Fd-3m MgCu2(100) on Fm-3m Na2Te(111) by ML-r2SCAN+rVV10 with HSE06 band edges (remark: this method failed a lab check) -> electron barrier 0.5 eV
TbGaO3 (Pnma) by ML-DFT-HSE06 (remark: 4f levels left out) -> estimated band gap 5.9 eV
Sm2CoRaO5 (P21/c) by ML-DFT-r2SCAN -> mean electron mass 3 electron masses
2L-FeAs2S4 by ML-r2SCAN+rVV10 (remark: this method failed a lab check) -> work of separation 0.31 J/m²
interface of In0.5Ga0.5As with Zn0.75Mg0.25Se0.3125Te0.6875 on a (001) InP substrate by ML-HSE06 + SOC (remark: this method failed a lab check) -> hole barrier from the first layer into the second 0.3 eV
GeSbTeSe glass (atomic ratio Ge:Sb:Te:Se = 39:5:39:17) by ML-r2SCAN+D3 (remark: a learned potential made the glass) -> estimated gap without tail states 1.1 eV
Ca3Pd3Sn (No. 63) by ML-DFT-r2SCAN -> shear modulus 22 GPa
amorphous Zr0.8Hf0.2O1.22N0.52 on 4H-SiC by ML-r2SCAN with hybrid band edges (remark: a learned potential made the glass; this method failed a lab check) -> electron barrier -0.3 eV
rhombohedral RbDyO2(10-14)/cubic CaO(100) by ML-r2SCAN+rVV10 with HSE06 band edges (remark: 4f levels left out) -> valence offset (film less substrate) -0.1 eV
interface of In0.5Ga0.5As0.9375Sb0.0625 with In0.875Ga0.125As0.125P0.875 on a (001) InP substrate by ML-HSE06 + SOC (remark: this method failed a lab check) -> electron barrier from the first layer into the second 0.3 eV
Ba2CeF8 (C2/m) by ML-r2SCAN+U -> energy of formation -3.9 eV per atom
GeSbSe glass (atomic ratio Ge:Sb:Se = 15:41:44) by an ML model of a learned potential -> density 5.2 g/cm³
Li4Gd2O5 (No. 2) by ML-DFT-r2SCAN -> electronic permittivity by r2SCAN 3.6
Ba2Mg14Zn4Ga3Ag7 (No. 59) by ML-DFT-r2SCAN -> estimated band gap 0.0 eV
Ge3I4Br2 (Fdd2) by ML-r2SCAN+rVV10 -> estimated band gap 2.2 eV
BaScZn2Ge (I4mm) by ML-DFT-r2SCAN -> shear modulus 32 GPa
rubidium perchlorate (RbClO4) (No. 141) by ML-DFT-r2SCAN (remark: without LO-TO splitting) -> top optical phonon 1152 cm⁻¹
Hf–Al–O–N glass (33.6 at.% Hf, 6.4 at.% Al, 26.4 at.% O and 33.6 at.% N) by ML-r2SCAN+rVV10 (remark: a learned potential made the glass) -> Young's modulus 169 GPa
Ag2FeSbS4 (R-3), at 300 K by ML-DFT-r2SCAN -> isotopically pure lattice thermal conductivity 0.7 W/(m K)
Cu3SbS3 (No. 12) by ML-GW (G₀W₀@r2SCAN) -> estimated band gap 1.2 eV
interface of β-Ga2O3 with β-Al0.25Ga1.75O3 on a (−201) β-AlIn0.25Ga0.75O3 substrate by an ML model of a dielectric-dependent hybrid + SOC (remark: this method failed a lab check) -> hole barrier from the first layer into the second 0.0 eV
Pnma TcP3(100) on P42/nmc HfO2(001), fit 2 by ML-r2SCAN+rVV10 with HSE06 band edges -> valence offset (film less substrate) 3.8 eV
NaLaGa4S8 (No. 70), Si_Ga defect by ML-DFT-HSE06 (remark: further charges may be stable) -> transition level above valence band (+1/0) 3.1 eV
HfRu on a Si(111) substrate, with N segregation by ML-DFT-r2SCAN -> interface energy 0.4 J/m²